| crystal | symmetry | functional | result |
|---|---|---|---|
| Cs2AgVO4 | P21/m | ML-r²SCAN+rVV10, quasi-harmonic to first order | mean linear thermal expansion coefficient at 300 K from r2SCAN 19.5 10⁻⁶/K |
| V3Cr3Ge4P4 | Immm | ML-r2SCAN meta-GGA | average linear thermal expansivity at T = 300 K 10.7 10⁻⁶/K |
| HfTe2 | P-3m1 | ML-r²SCAN+rVV10 | average linear thermal expansivity at T = 300 K 14.6 10⁻⁶/K |
| AgFeO2 | R-3m | ML-r²SCAN, quasi-harmonic to first order | mean linear thermal expansion coefficient at 300 K from r2SCAN 7.3 10⁻⁶/K |
| PtTiO4 | I41md | ML-r²SCAN, quasi-harmonic to first order | mean linear thermal expansion coefficient at 300 K from r2SCAN 3.9 10⁻⁶/K |
| Cs9KRe2Mo4N16 | C2/m | ML-r2SCAN meta-GGA | average linear thermal expansivity at T = 300 K 16.9 10⁻⁶/K |
| Hf2PbC | P63/mmc | ML-r²SCAN, quasi-harmonic to first order | mean linear thermal expansion coefficient at 300 K from r2SCAN 7.8 10⁻⁶/K |
| TiSn3O8 | Pmn21 | ML-r²SCAN, quasi-harmonic to first order | mean linear thermal expansion coefficient at 300 K from r2SCAN 4.1 10⁻⁶/K |